Machine-learning estimates, not calculations

P2$_1$2$_1$2$_1$ silver metasilicate (001) covered by I-4 boron arsenate (100); ML-estimated r2SCAN+rVV10; work of separation W$_{sep}$ 1.67 J m-2
Pnma platinum monogermanide (001) covered by Fd-3m LaNi$_2$(100); ML-estimated r2SCAN+rVV10; work of separation W$_{sep}$ 2.97 J m-2
Fm-3m palladium(100) covered by P4/mmm SrNb$_4$O$_6$(001); ML-estimated r2SCAN+rVV10; work of separation W$_{sep}$ 1.9 J m-2
barium(110) deposited on B-terminated yttrium diboride (0001) (aluminium diboride type); ML-estimated r2SCAN+rVV10 (remark: this method has passed no lab check, and failed one on pairs that react); work of separation W$_{sep}$ 3.22 J m-2
Fm-3m lithium chloride (100) covered by Amm2 potassium niobate (100); ML-estimated r2SCAN+rVV10; work of separation W$_{sep}$ 0.3 J m-2
Fm-3m sodium sulfide (111) covered by P6$_3$/mmc titanium monoselenide (10-10); ML-estimated r2SCAN+rVV10 (remark: this method failed a lab check: work of separation); work of separation W$_{sep}$ 0.2 J m-2
P3$_1$21 selenium(10-10) covered by Fm-3m neodymium monoselenide (100); ML-estimated r2SCAN+rVV10 (remark: this method failed a lab check: work of separation); work of separation W$_{sep}$ 1.54 J m-2
Pnma NiGe(101) on Cmcm NiB(111); ML-estimated r2SCAN+rVV10; work of separation W$_{sep}$ 2.99 J m-2
Pm-3m FeNi$_3$(111) covered by Pm-3m ScPt$_3$(111); ML-estimated r2SCAN+rVV10; work of separation W$_{sep}$ 3.88 J m-2
P63/mcm Ti5Si3(0001) on Fm-3m YH2(111); ML-estimated r2SCAN+rVV10; work of separation W$_{sep}$ 2.01 J m-2
P63/mmc Ti(0001) on I4/mmm Gd2BiO2(001); ML-estimated r2SCAN+rVV10; work of separation W$_{sep}$ 3.15 J m-2
sodium(110) deposited on VSi-terminated trivanadium silicide (001) (A15 type); ML-estimated r2SCAN+rVV10 (remark: this method has passed no lab check, and failed one on pairs that react); work of separation W$_{sep}$ 1.34 J m-2
P-3m1 zirconium ditelluride (0001) covered by P6$_3$/mmc dihafnium sulfide (0001); ML-estimated r2SCAN+rVV10; work of separation W$_{sep}$ 1.89 J m-2
F-43m indium phosphide (111)B covered by F-43m aluminum arsenide (111)A; ML-estimated r2SCAN+rVV10; work of separation W$_{sep}$ 2.44 J m-2
Fm-3m lithium selenide (111) covered by Pbca hafnium oxide (010); ML-estimated r2SCAN+rVV10; work of separation W$_{sep}$ 0.88 J m-2
P-3m1 Ba$_5$Ta$_4$O$_{15}$(0001) covered by F-43m aluminum arsenide (110); ML-estimated r2SCAN+rVV10; work of separation W$_{sep}$ 0.34 J m-2
Cmcm chromium monoboride (021) covered by Pnnm Pd$_2$B(101); ML-estimated r2SCAN+rVV10; work of separation W$_{sep}$ 4.6 J m-2
P4/mmm Ba2Nb5O9(001) on I4/mmm MoSi2(101); ML-estimated r2SCAN+rVV10; work of separation W$_{sep}$ 1.61 J m-2
R-3m KSmS$_2$(10-14) covered by Imm2 Cu$_2$SnTe$_3$(010); ML-estimated r2SCAN+rVV10 (remark: this method failed a lab check: work of separation); work of separation W$_{sep}$ 0.38 J m-2
Fm-3m platinum(100) covered by Pmmn Ag$_3$Sn(100); ML-estimated r2SCAN+rVV10; work of separation W$_{sep}$ 3.25 J m-2
titanium(0001) deposited on La-terminated lanthanum oxyorthosilicate (010) (X1 oxyorthosilicate type); ML-estimated r2SCAN+rVV10 (remark: this method failed a lab check: a work of adhesion's change between two substrates); work of separation W$_{sep}$ 1.84 J m-2
P6/mmm LaCu$_2$(10-11) covered by Fd-3m NdPt$_2$(110); ML-estimated r2SCAN+rVV10; work of separation W$_{sep}$ 2.84 J m-2
P6$_3$/mmc tungsten disulfide (0001) covered by Aem2 Bi$_2$TeO$_5$(100); ML-estimated r2SCAN+rVV10; work of separation W$_{sep}$ 0.32 J m-2
Cmcm YGe(001) on P63/mmc Ti2InN(0001); ML-estimated r2SCAN+rVV10; work of separation W$_{sep}$ 2.92 J m-2
Pm-3m niobium monoxide (100) covered by R32 trinickel diselenide (10-11); ML-estimated r2SCAN+rVV10; work of separation W$_{sep}$ 2.79 J m-2
I4/mmm Ba3In2O6(001) on P21/m TiS3(001); ML-estimated r2SCAN+rVV10; work of separation W$_{sep}$ 0.38 J m-2
Pm-3m Pd3Sn(110) on Pnma CaSnO3(100); ML-estimated r2SCAN+rVV10 (remark: this method failed a lab check: work of separation); work of separation W$_{sep}$ 1.72 J m-2
F-43m boron arsenide (110) covered by Pnnm Ti$_2$Se(010); ML-estimated r2SCAN+rVV10 (remark: this method failed a lab check: work of separation); work of separation W$_{sep}$ 2.16 J m-2
Pm-3n niobium-tin(100) covered by Fm-3m scandium monosulfide (100); ML-estimated r2SCAN+rVV10; work of separation W$_{sep}$ 1.95 J m-2
I-42m NiSi$_3$P$_4$(102) covered by Fm-3m copper(100); ML-estimated r2SCAN+rVV10 (remark: this method failed a lab check: work of separation); work of separation W$_{sep}$ 2.2 J m-2
Pm-3m YMg(100) covered by P-6m2 tantalum nitride (10-11); ML-estimated r2SCAN+rVV10; work of separation W$_{sep}$ 3.2 J m-2
titanium(0001) deposited on V-terminated vanadium diboride (0001) (aluminium diboride type); ML-estimated r2SCAN+rVV10 (remark: this method has passed no lab check, and failed one on pairs that react); work of separation W$_{sep}$ 5.02 J m-2